Estimated by a model fitted to DFT

Calculations on a film of lithium(110) on yttrium fluoride (010) with ML-estimated r2SCAN+rVV10 (remark: this method failed a lab check: a work of adhesion's change between two substrates) yield a work of separation of 0.72 J m-2.

Calculations on P63/m Ba4Ta2O9(10-10) on R-3m CuInO2(11-20) with ML-estimated r2SCAN+rVV10 yield a work of separation of 0.77 J m-2.

Calculations on P42/mnm IrO2(110) on Fm-3m LiH(100) with ML-estimated r2SCAN+rVV10 (remark: this method failed a lab check: work of separation) yield a work of separation of 2.55 J m-2.

Calculations on cubic YMg(110) with a NaTl-type LiGa(111) overlayer with ML-estimated r2SCAN+rVV10 yield a work of separation of 1.37 J m-2.

Calculations on cubic indium arsenide (110) with a cubic LaMg2(110) overlayer with ML-estimated r2SCAN+rVV10 (remark: this method failed a lab check: work of separation) yield a work of separation of 1.88 J m-2.

With ML-estimated r2SCAN+rVV10, we obtain for rhombohedral sodium lutetium sulfide (10-14) with a kesterite CZTS(100) overlayer a work of separation of 0.41 J m-2.

With ML-estimated r2SCAN+rVV10, we obtain for monoclinic lithium orthotantalate (001) with a hexagonal nickel antimonide (10-11) overlayer (remark: this method failed a lab check: work of separation) a work of separation of 1.07 J m-2.

With ML-estimated r2SCAN+rVV10, we obtain for orthorhombic dicobalt silicide (100) with an orthorhombic nickel germanide (001) overlayer a work of separation of 3.5 J m-2.

Calculations on CuZn(110) on In2O3(110) (bixbyite structure) with ML-estimated r2SCAN+rVV10 (remark: this method failed a lab check: a work of adhesion's change between two substrates) yield a work of separation of 1.57 J m-2.

With ML-estimated r2SCAN+rVV10, we obtain for B27-TiB(001) with a CsCl-type PrHg(110) overlayer a work of separation of 2.53 J m-2.

Calculations on Sn(100) on Sr-ended SrZrO3(101) (orthorhombic perovskite structure) with ML-estimated r2SCAN+rVV10 (remark: this method failed a lab check: a work of adhesion's change between two substrates) yield a work of separation of 0.79 J m-2.

With ML-estimated r2SCAN+rVV10, we obtain for tetragonal SrGa4(101) with a rhombohedral Bi4Se3(0001) overlayer a work of separation of 0.84 J m-2.